crystal & space group & theory & density of states at the Fermi level [per eV per atom] \\
\hline
MgPdAl & Pnma & ML-r2SCAN & 0.323 \\
YbRe$_{6}$Te$_{4}$SeN$_{8}$ & #25 & ML-r2SCAN+rVV10 & 0.340 \\